Estimates, from a fitted model

ML-estimated high-frequency permittivity
K5Pd2Cl13, 3.53
P6_3mc Mg0.96Sr0.04S, 4.59
SrLaFe0.15Ga0.85O4, 4.09
ZrI4, 5.1
AlPSe4, 5.6
Bi0.06Y0.94VO4, 4.02
P6_3mc Al0.23Sn0.002In0.018B0.75N, 4.17
Sr3Mg2Fe12SnO25, 4.28
I4/mmm K4W2Br10O, 5.3
praseodymium niobate (PrNbO4), 4.55
Na3AlP5In3, 7.7
Ba2Cu(BrO)2, 4.42
NaFeC2O6, 3.28
Pb1.83Mg0.68Nb1.32O6.39, 5.5
ZrZnN2, 7.4
CrO2I2, 6.5